{"compound": "N4O18SnSr3Y2", "space_group": "R3m", "method": "ML-r²SCAN + spin-orbit coupling", "spin splitting of the conduction band [meV]": 0.0}
{"compound": "Ag2BiFeS4", "space_group": "P-3m1", "method": "ML-r²SCAN+U", "bulk modulus B [GPa]": 64}